- tetragonal BiOS in No. 139: ML-DD-RSH-CAM estimated energy gap 1.1 eV
- W2Mo3Si3 in Ibam, (101) surface: ML-DFT (r2SCAN) surface formation energy 2.5 J m⁻²
- orthorhombic CsAsSe2 in No. 61, Bi-for-Se substitution: ML-r²SCAN+rVV10 with HSE06 band edges (remark: further charges may be stable) charge-state transition level (−/0) referenced to the VBM 1.0 eV
- tetragonal Th4Cu4SnBi2Pd7 in No. 127, (221) surface plane: ML-r²SCAN+rVV10 surface formation energy 1.4 J m⁻²